Estimates for ideal, clean interfaces

- NbB2(0001) (P6/mmm)/Hf5Al3N(10-10) (P63/mcm) junction: ML-r2SCAN+rVV10 work of separation W_sep 4.44 J m-2
- I-42d CuAlSe2(101) on R-3c Ga2O3(10-11): ML-r2SCAN+rVV10 work of separation W_sep 0.83 J m-2
- P63/mmc Ti2AlN(0001) on P6/mmm HfB2(10-11): ML-r2SCAN+rVV10 work of separation W_sep 4.38 J m-2
- Ti5Se4(100) (I4/m)/HoAuSn(110) (F-43m) junction: ML-r2SCAN+rVV10 (remark: this method failed a lab check: work of separation) work of separation W_sep 1.41 J m-2
- Fm-3m TaN(100) on P4/nmm TmOI(001): ML-r2SCAN+rVV10 (remark: this method failed a lab check: work of separation) work of separation W_sep 0.65 J m-2
- YMg(110) (Pm-3m)/Pt3Si(110) (C2/m) junction: ML-r2SCAN+rVV10 work of separation W_sep 3.78 J m-2
- LuRh2(110) (Fd-3m)/Pd(100) (Fm-3m) junction: ML-r2SCAN+rVV10 work of separation W_sep 4.08 J m-2
- P-3m1 Nd2O2Se(0001) on P-3m1 CaMg2Bi2(0001): ML-r2SCAN+rVV10 work of separation W_sep 0.95 J m-2
- Fm-3m Cu(100) on Pnma Ca2Si(100): ML-r2SCAN+rVV10 (remark: this method failed a lab check: work of separation) work of separation W_sep 1.47 J m-2
- Sb(0001) (R-3m)/Sn(101) (I41/amd) junction: ML-r2SCAN+rVV10 work of separation W_sep 0.57 J m-2
- Pm-3m Ti3AlN(110) on P63/mmc Os(0001): ML-r2SCAN+rVV10 work of separation W_sep 5.16 J m-2
- TiRu(111) (Pm-3m)/LaRh2(100) (Fd-3m) junction: ML-r2SCAN+rVV10 work of separation W_sep 3.84 J m-2
- NbP(001) (I41md)/ScPd3(110) (Pm-3m) junction: ML-r2SCAN+rVV10 work of separation W_sep 3.89 J m-2
- Bi(0001) (R-3m)/ZrB2(10-11) (P6/mmm) junction: ML-r2SCAN+rVV10 work of separation W_sep 1.05 J m-2
- In(101) (I4/mmm)/LaSb(100) (Fm-3m) junction: ML-r2SCAN+rVV10 work of separation W_sep 0.92 J m-2
- P63/mmc NiSb(10-10) on Fm-3m ScSb(100): ML-r2SCAN+rVV10 work of separation W_sep 0.67 J m-2